Estimated by a model fitted to DFT

## 4H-SiC in P63mc, C on Si's site next to Te on Si's site
ML-estimated HSE06 results
binding energy for all-neutral constituents: 0.68 eV

## orthorhombic Si2N2O, C at a site normally held by N next to a single S atom replacing O
ML-predicted HSE06 results
complex binding energy with E_F at mid-gap: 0.1 eV

## C in Fd-3m, interstitial Mo atoms with charge +1, diamond-cubic
ML-r2SCAN results
kinetic barrier to long-range diffusion: 2.98 eV

## β-Ga2O3, 1NN complex of the O_i defect with the Be_Ga substitutional defect
estimated HSE06 results
remark: shallow levels aren't counted
+1/0 ionization level above the VBM: 1.02 eV

## ZrN, substitutional H on the Zr sublattice diffusing with a Zr vacancy, rock-salt
ML-predicted r2SCAN results
hopping barrier for long-range diffusion: 3.07 eV

## wurtzite GaN in P63mc, Cu interstitial beside B on the Ga site
ML-HSE06 results
complex binding energy, B_Ga(0) + Cu_i(+2) → B_Ga–Cu_i(+2): 0.99 eV

## bixbyite In2O3, Sc atom occupying an In site beside a Br_O substitution
estimated HSE06 results
binding energy (positive if they attract) (Br_O(+3) + Sc_In(0) → Br_O–Sc_In(+3)): 0.34 eV

## beta-Si3N4, As on the N site next to substitutional Li on the Si sublattice
estimated HSE06 results
binding energy when E_F lies at mid-gap: 1.9 eV

## zinc-blende ZnTe, vacancy-mediated Sn_Zn (V_Zn partner), q = -2
ML-estimated r2SCAN results
energy barrier for diffusion (excluding formation): 1.45 eV

## HfSiO4, 0 state of diffusing Ru interstitials, zircon-type
estimated r2SCAN results
kinetic barrier to long-range diffusion: 1.03 eV

## MgO, Mg-site Fe with an adjacent Mg vacancy [-3], rock-salt
ML-r2SCAN results
diffusion barrier: 1.85 eV

## zinc-blende AlAs, arsenic vacancy beside an oxygen atom occupying an arsenic site
estimated HSE06 results
binding energy (positive if they attract) (O_As(-1) + v_As(-1) → O_As–v_As(-2)): 0.6 eV